Estimates for ideal, clean interfaces

ML-predicted r2SCAN+rVV10 run on CuS (0001) [P6_3/mmc] on TiO2 (100) [P4_2/mnm] (remark: this method failed a lab check: work of separation) finished: W_sep = 0.7 J m-2
ML-predicted r2SCAN+rVV10 run on P4/mbm Nb3B2(110) on Pm-3m TmMg(110) finished: W_sep = 3.58 J m-2
ML-predicted r2SCAN+rVV10 run on In (101)–anti-anatase-type Mo2N (001) interface (remark: this method has passed no lab check, and failed one on pairs that react) finished: W_sep = 2.07 J m-2
ML-predicted r2SCAN+rVV10 run on TiRu (100) [Pm-3m] on CaSe (100) [Fm-3m] (remark: this method failed a lab check: work of separation) finished: W_sep = 1.68 J m-2
ML-predicted r2SCAN+rVV10 run on Os (10-10) [P6_3/mmc] on InBO3 (10-11) [R-3c] (remark: this method failed a lab check: work of separation) finished: W_sep = 1.53 J m-2
ML-predicted r2SCAN+rVV10 run on SrSi6N8 (010) [Imm2] on InBO3 (10-14) [R-3c] finished: W_sep = 2.45 J m-2
ML-predicted r2SCAN+rVV10 run on Re (0001)–rock salt-type LiF (110) interface (remark: this method failed a lab check: a work of adhesion's change between two substrates) finished: W_sep = 0.59 J m-2
ML-predicted r2SCAN+rVV10 run on HfW2 (111) [Fd-3m] on Pr2O2S (0001) [P-3m1] (remark: this method failed a lab check: work of separation) finished: W_sep = 1.97 J m-2
ML-predicted r2SCAN+rVV10 run on ScSi (001) [Cmcm] on TiSi2 (111) [Fddd] finished: W_sep = 2.24 J m-2
ML-predicted r2SCAN+rVV10 run on Fm-3m Pt(111) on Fm-3m Cs2ZrCl6(100) (remark: this method failed a lab check: work of separation) finished: W_sep = 0.32 J m-2
ML-predicted r2SCAN+rVV10 run on Nb3Au (100) [Pm-3n] on GdAlO3 (001) [Pnma] (remark: this method failed a lab check: work of separation) finished: W_sep = 1.89 J m-2
ML-predicted r2SCAN+rVV10 run on PtSb (10-10) [P6_3/mmc] on Ta2Se3 (10-1) [P2_1/m] finished: W_sep = 0.54 J m-2
ML-predicted r2SCAN+rVV10 run on LiPb (11-20) [R-3m] on TiSi2 (010) [Fddd] finished: W_sep = 1.33 J m-2
ML-predicted r2SCAN+rVV10 run on P63/mmc Co(10-11) on I4/mmm In(101) finished: W_sep = 2.44 J m-2
ML-predicted r2SCAN+rVV10 run on Pm-3n Mo3Ge(100) on R-3 ZnTiO3(10-14) (remark: this method failed a lab check: work of separation) finished: W_sep = 1.7 J m-2
ML-predicted r2SCAN+rVV10 run on SrMg (111) [Pm-3m] on HoHg (111) [Pm-3m] finished: W_sep = 1.86 J m-2
ML-predicted r2SCAN+rVV10 run on CaGeN2 (001) [I-42d] on CdCN2 (11-20) [R-3m] finished: W_sep = 1.47 J m-2
ML-predicted r2SCAN+rVV10 run on Zr2Si (001) [I4/mcm] on HfRu (100) [Pm-3m] finished: W_sep = 5.69 J m-2
ML-predicted r2SCAN+rVV10 run on VNi3 (101) [I4/mmm] on KPrO2 (0001) [R-3m] (remark: this method failed a lab check: work of separation) finished: W_sep = 0.69 J m-2
ML-predicted r2SCAN+rVV10 run on SrRuO3 (100) [Pnma] on Ta2B (101) [I4/mcm] finished: W_sep = 4.13 J m-2
ML-predicted r2SCAN+rVV10 run on P6/mmm TaB2(0001) on Pm-3m YbHg(110) finished: W_sep = 3.03 J m-2
ML-predicted r2SCAN+rVV10 run on YGa2 (0001) [P6/mmm] on LiPd (0001) [P-6m2] finished: W_sep = 3.4 J m-2
ML-predicted r2SCAN+rVV10 run on IrGe (001) [Pnma] on Nb5Se4 (110) [I4/m] finished: W_sep = 1.55 J m-2
ML-predicted r2SCAN+rVV10 run on P-3m1 Ni2In3(01-11) on Pm-3m YZn(111) finished: W_sep = 2.4 J m-2